Estimates, from a fitted model

Columns: ML-estimated fundamental gap [electronvolts]; ML-estimated high-frequency permittivity; ML-estimated highest phonon frequency [cm^-1]; ML-estimated volume per atom [Å³]
cesium tetraiodogallate (CsGaI4) (space group #14) is 3.10, 3.61, 215, 46
Ba1.5516Sr0.1724H2.447Cl is 3.30, 3.79, 964, 21
Cd3As0.93P1.07 is 0.23, 15.2, 280, 24
FeLiSe2 is 0.64, 7.8, 331, 22
InP0.98Bi0.02 is 1.25, 9.8, 321, 26
BaK2SnS4 is 3.30, 4.15, 360, 29
S12Sn3Sr5 is 2.34, 4.93, 366, 26
Ga0.26Al0.74As0.75Sb0.25 is 1.67, 9.4, 373, 24